Predictions of a model fitted to DFT for possibly hypothetical materials

Q: What does ML-r2SCAN+rVV10 give for the (100) surface of Mg2GeS4 (I-4, no. 82)?
A: The E_vac − E_VBM is 6.45 eV.

Q: What does ML-DFT-r2SCAN give for BTiSbO6 (P4/nmm, no. 129)?
A: The electronic dielectric permittivity ε_el (r2SCAN meta-GGA) is 4.80.

Q: What does ML-DFT-r2SCAN give for a neutral missing Ru atom in TiRuGe (P-62m, no. 189) (in the ruthenium-rich limit)?
A: The formation energy E_f is 1.54 eV.

Q: What does ML-r2SCAN with hybrid band edges give for 4H-SiC with a LaDyO3 overlayer (remark: a learned potential made the glass; this method failed a lab check; 4f levels left out)?
A: The electron injection barrier is -0.08 eV.

Task: estimate the ML-r2SCAN+rVV10 result for CoAl(110) bonded to CaO(110) (rock salt type) (remark: this method failed a lab check).
Answer: work of separation (WoS) 1.68 J/m^2

Q: What does ML-HSE06 + spin-orbit coupling give for a ZnS0.3125Se0.6875/MgS heterostructure, (001) orientation, at the in-plane lattice constant of Ge (remark: this method failed a lab check)?
A: The valence band discontinuity ΔE_v (positive if higher in ZnS0.3125Se0.6875) is 1.55 eV.

Task: estimate the ML-HSE06 + spin-orbit coupling result for GaAs/Hg0.5625Cd0.4375S on InP(001) (remark: this method failed a lab check).
Answer: valence band discontinuity ΔE_v (positive if higher in GaAs) 0.94 eV

Task: estimate the ML-DFT-HSE06 result for the (21-31) surface of Sr3CaRhO6 (R-3c, no. 167) (from the bulk band edges).
Answer: E_vac − E_VBM 4.09 eV

Q: What does ML-DFT-HSE06 give for glassy Si0.48Ta0.4Al0.12O1.07N0.713 (remark: a learned potential made the glass)?
A: The predicted band gap including tail states is 3.32 eV.

Q: What does ML-RPBE give for the (100) surface of Sr2Ge (Fm-3m, no. 225)?
A: The adsorption energy of atomic nitrogen at the GGA-RPBE level is 0.29 eV.

Q: What does ML-DFT-r2SCAN give for Tl6P4O10·4H2O (P-1, no. 2) (remark: without LO-TO splitting)?
A: The highest Γ-point phonon frequency is 3266 cm⁻¹.

Task: estimate the ML-r2SCAN with HSE06 band edges result for the InAlP2(001)–Cu3Se2 interface (remark: this method failed a lab check).
Answer: electron barrier height 1.33 eV